Machine-learning estimates for known or invented materials (not simulated directly):

| Formula | Space group | Theory | Result |
|---|---|---|---|
| CuAgMo4F24 | P-1 | ML-r²SCAN+rVV10 | mean phonon frequency 296 cm-1 |
| NiPdO3 | P-1 | ML-r²SCAN+U | estimated least direct gap 1.17 eV |
| Rb3Hg2AsI2Cl3 | P2/c | ML-r²SCAN+rVV10 shifted to the HSE06 gap | refractive index at long wavelengths 2.03 |
| YNiPtAs2 | P4/nmm | ML-r2SCAN | highest plasma frequency 4.07 eV |
| SrRuZn | P-6m2 | ML-r2SCAN | cohesive energy 3.16 eV/atom |
| BaNiSiGe2 | I4mm | ML-r2SCAN | Poisson ratio 0.241 |
| CaNb5AlGeRh3 | P-4m2 | ML-r2SCAN | mean sound speed 3.15 km/s |
| Er4NiTl12 | Im-3m | ML-r2SCAN | Poisson ratio 0.332 |